Estimates from a network trained on simulations for possibly hypothetical materials:

ML-DFT (r2SCAN) predicts that Pb3Ag12Ga in P4/mmm, no. 123 has an estimated energy band gap of 0.00 eV.